Properties predicted by machine learning for possibly hypothetical materials (not simulated directly):

amorphous lanthanum silicon aluminum oxide (Si/(La+Si+Al) = 0.27, Al/(La+Si+Al) = 0.19) by ML-r2SCAN+rVV10 (remark: a learned potential made the glass) -> ρ 4.93 g/cm^3
amorphous silicon boron aluminum oxide (B/(Si+B+Al) = 0.31, Al/(Si+B+Al) = 0.24) by ML-r2SCAN+rVV10 (remark: a learned potential made the glass) -> ρ 2.21 g/cm^3
amorphous S-Sb-Se (42 at.% Sb and 14 at.% Se, balance S) by ML-r2SCAN+rVV10 (remark: a learned potential made the glass) -> ρ 4.43 g/cm^3
amorphous titanium lead lanthanum oxide (Ti₀.₈₁Pb₀.₁₄La₀.₀₅O₁.₈₃₅) by ML-r2SCAN+rVV10 (remark: a learned potential made the glass) -> ρ 4.92 g/cm^3
amorphous SiAlLuYON (19.2 at.% Si, 11.6 at.% Al, 6.4 at.% Lu, 2.8 at.% Y, 40.1 at.% O and 19.8 at.% N) by ML-r2SCAN+rVV10 (remark: a learned potential made the glass) -> ρ 4.19 g/cm^3
amorphous LaAlON (38.8 at.% La, 2.9 at.% Al, 49.5 at.% O and 8.7 at.% N) by ML-r2SCAN+rVV10 (remark: a learned potential made the glass) -> ρ 6.04 g/cm^3
amorphous HfSrZrON (19.3 at.% Hf, 10.2 at.% Sr, 8.3 at.% Zr, 55.3 at.% O and 6.8 at.% N) by ML-r2SCAN+rVV10 (remark: a learned potential made the glass) -> ρ 7.13 g/cm^3
amorphous Te-Y (16 at.% Y, balance Te) by ML-r2SCAN+rVV10 (remark: a learned potential made the glass) -> ρ 5.57 g/cm^3
amorphous SiAlON (30.6 at.% Si, 6.3 at.% Al, 48 at.% O and 15.1 at.% N) by ML-r2SCAN+rVV10 (remark: a learned potential made the glass) -> ρ 2.56 g/cm^3
amorphous Co37Fe36B23Ga4 by ML-r2SCAN (remark: a learned potential made the glass) -> ρ 7.78 g/cm^3
amorphous Ge26Si12Se62 by ML-r2SCAN+rVV10 (remark: a learned potential made the glass) -> ρ 4.02 g/cm^3
amorphous AlSiScON (27.5 at.% Al, 9.6 at.% Si, 6.6 at.% Sc, 28.1 at.% O and 28.1 at.% N) by ML-r2SCAN+rVV10 (remark: a learned potential made the glass) -> ρ 3.17 g/cm^3
amorphous niobium aluminum hafnium oxide (Al/(Nb+Al+Hf) = 0.38, Hf/(Nb+Al+Hf) = 0.08) by ML-r2SCAN+rVV10 (remark: a learned potential made the glass) -> ρ 4.48 g/cm^3
amorphous tantalum silicon oxide (Ta₀.₉₆Si₀.₀₄O₂.₄₈) by ML-r2SCAN+rVV10 (remark: a learned potential made the glass) -> ρ 7.25 g/cm^3
amorphous Pd64Hf36 oxide by ML-r2SCAN+rVV10 (remark: a learned potential made the glass) -> ρ 7.46 g/cm^3
amorphous Se-Ga-Ge-As (30 at.% Ga, 26 at.% Ge and 13 at.% As, balance Se) by ML-r2SCAN+rVV10 (remark: a learned potential made the glass) -> ρ 5.02 g/cm^3
amorphous SiCaON (34.9 at.% Si, 5.2 at.% Ca, 30 at.% O and 30 at.% N) by ML-r2SCAN+rVV10 (remark: a learned potential made the glass) -> ρ 2.78 g/cm^3
amorphous zirconium niobium lanthanum oxide (Nb/(Zr+Nb+La) = 0.29, La/(Zr+Nb+La) = 0.15) by ML-r2SCAN+rVV10 (remark: a learned potential made the glass) -> ρ 5.42 g/cm^3
amorphous Zr-P-Si (27 at.% P and 21 at.% Si, balance Zr) by ML-r2SCAN (remark: a learned potential made the glass) -> ρ 5.47 g/cm^3
amorphous B-Co-Mo (33 at.% Co and 32 at.% Mo, balance B) by ML-r2SCAN (remark: a learned potential made the glass) -> ρ 8.57 g/cm^3
amorphous ZrSiBaON (25 at.% Zr, 7.4 at.% Si, 4.4 at.% Ba, 51.2 at.% O and 12 at.% N) by ML-r2SCAN+rVV10 (remark: a learned potential made the glass) -> ρ 4.97 g/cm^3
amorphous silicon phosphorus boron oxide (P/(Si+P+B) = 0.19, B/(Si+P+B) = 0.12) by ML-r2SCAN+rVV10 (remark: a learned potential made the glass) -> ρ 2.23 g/cm^3
amorphous Ge16Ga4Te80 by ML-r2SCAN+rVV10 (remark: a learned potential made the glass) -> ρ 5.47 g/cm^3
amorphous Ni-P-Cu-Si (24 at.% P, 14 at.% Cu and 11 at.% Si, balance Ni) by ML-r2SCAN (remark: a learned potential made the glass) -> ρ 6.96 g/cm^3